At the ML-DFT-r2SCAN level, hexagonal Co2K3H9 in P6_3/mmc, No. 194 shows an electron mass (along c) of 1.16 m_e.
At the ML-r2SCAN+U level, orthorhombic SrNiMnO9P2 in Pnma, No. 62 shows an electron mass (along c) of 4.1 m_e.
According to ML-r2SCAN+rVV10, ZnFeAl2Te6 in P1 has an electron mass (along c) of 2.16 m_e.
At the ML-DFT-r2SCAN level, Mg4NAsO in I4mm shows an electron mass (along c) of 0.43 m_e.
At the ML-r2SCAN+U level, triclinic Fe2KCsBr8 in P-1, No. 2 shows an electron mass (along c) of 31 m_e.
According to ML-DFT-r2SCAN, LiAsWO6 in P-31c has an electron mass (along c) of 6.8 m_e.
At the ML-r2SCAN+rVV10 level, orthorhombic AlNaRb2As2 in Ibam, No. 72 shows an electron mass (along c) of 0.206 m_e.
At the ML-DFT-r2SCAN level, orthorhombic CuIn2CrPS7 in Cmcm, No. 63 shows an electron mass (along c) of 2.41 m_e.
At the ML-DFT-r2SCAN level, RaTi2MnO6 in R3m shows an electron mass (along c) of 6.1 m_e.
According to ML-DFT-r2SCAN, orthorhombic MoLa2Te3O12 in Pnma, No. 62 has an electron mass (along c) of 5.0 m_e.
According to ML-DFT-r2SCAN, tetragonal V2GaRb3O8 in P-42m, No. 111 has an electron mass (along c) of 13.2 m_e.
At the ML-r2SCAN+rVV10 level, tetragonal GaCdMn2Te4 in I-42m, No. 121 shows an electron mass (along c) of 0.66 m_e.